Neural-network predictions for known or invented materials (not simulated directly):

ML-HSE06 run on CaMgO2 (calcium magnesium dioxide) [P4/mmm], (001) facet, from the bulk band edges finished: IP = 4.73 eV
ML-HSE06 run on CsTaWO6 [P2/m], (100) facet, from the bulk band edges finished: IP = 5.34 eV
ML-HSE06 run on BiTi2O5 [C2/m], (10-1) facet, from the bulk band edges finished: IP = 4.70 eV
ML-HSE06 run on Ba2GeTe2S2 [Ama2], (100) surface, from the bulk band edges finished: IP = 4.76 eV
ML-HSE06 run on RbKNaAlH2F4 [P42/mmc], (100) surface, from the bulk band edges finished: IP = 5.94 eV
ML-r2SCAN+rVV10 run on In4GeAs2Te [I-42m], (001) facet, from the bulk band edges finished: IP = 4.77 eV
ML-HSE06 run on LiCaVO4 [I-4], (100) facet, from the bulk band edges finished: IP = 8.80 eV
ML-r²SCAN run on LiZn2GaSe2S2 [I-42m], (101) facet, from the bulk band edges finished: IP = 6.14 eV
ML-HSE06 run on BaCaReH7 [Fmm2], (101) facet, from the bulk band edges finished: IP = 4.32 eV
ML-r²SCAN run on Tl2TeO4 [C2/c], (110) surface, from the bulk band edges finished: IP = 5.35 eV
ML-r²SCAN run on GaP [P63mc], (21-30) surface, from the bulk band edges finished: IP = 5.36 eV
ML-r2SCAN+rVV10 run on KInSe2 [I4/mcm], (114) facet, from the bulk band edges finished: IP = 5.36 eV
ML-r²SCAN run on Sr2AcSbO6 [P21/c], (010) surface, from the bulk band edges finished: IP = 5.64 eV
ML-r2SCAN+rVV10 run on RbLaGeS4 [P21], (001) facet, from the bulk band edges finished: IP = 4.31 eV
ML-r2SCAN+rVV10 run on Ca6Sb3As [P21/c], (10-1) facet, from the bulk band edges finished: IP = 3.69 eV
ML-HSE06 run on Pb5Nb4O15 [P-3m1], (10-10) facet, from the bulk band edges finished: IP = 6.51 eV
ML-HSE06 run on Ba3Al3NbSi2O14 [P321], (10-10) facet, from the bulk band edges finished: IP = 7.15 eV
ML-HSE06 run on LaGaO3 [Pnma], (110) surface, from the bulk band edges finished: IP = 7.16 eV
ML-r²SCAN run on PbSnO2 [Pna21], (100) facet, from the bulk band edges finished: IP = 4.84 eV
ML-r²SCAN run on CdSe2 [Pa-3], (111) facet, from the bulk band edges finished: IP = 5.22 eV
ML-r²SCAN run on Rb2LiEr(AlO3)2 [P21/c], (001) facet, from the bulk band edges (remark: 4f levels left out) finished: IP = 4.57 eV
ML-HSE06 run on SrPuH2Cl8 [C2/m], (100) facet, from the bulk band edges finished: IP = 8.48 eV
ML-HSE06 run on Na2Ba2O3 [R-3m], (0001) facet, from the bulk band edges finished: IP = 3.09 eV
ML-HSE06 run on In3AlAs4 [P-43m], (100) facet, from the bulk band edges finished: IP = 5.00 eV
ML-r2SCAN+rVV10 run on Ag(BiF6)2 [P-1], (100) facet, from the bulk band edges finished: IP = 9.93 eV
ML-HSE06 run on ScGaO3 [C2/c], (010) facet, from the bulk band edges finished: IP = 7.71 eV
ML-HSE06 run on SrZn2As2 [P-3m1], (10-11) surface, from the bulk band edges finished: IP = 3.86 eV
ML-r2SCAN+rVV10 run on KAuI3 [I4/mmm], (101) facet, from the bulk band edges finished: IP = 5.87 eV
ML-r²SCAN run on TaNbO4 [I41/a], (100) facet, from the bulk band edges finished: IP = 4.20 eV
ML-r²SCAN run on Zn2Ru(OH)8 [P21/c], (010) facet, from the bulk band edges finished: IP = 4.66 eV
ML-r2SCAN+rVV10 run on BiYSe3 [P21/m], (001) facet, from the bulk band edges finished: IP = 5.97 eV
ML-r²SCAN run on ZnV2O6 (zinc metavanadate) [C2/c], (021) facet, from the bulk band edges finished: IP = 8.95 eV